Estimates for ideal, clean interfaces

TbHg(111) grown on MoB(001) was studied in ML-estimated r²SCAN+rVV10, where its work of separation (WoS) equals 3 J/m2. Within ML-estimated r²SCAN+rVV10, bcc W(111) grown on TaS₂(0001) is found to have a work of separation (WoS) of 2.4 J/m2.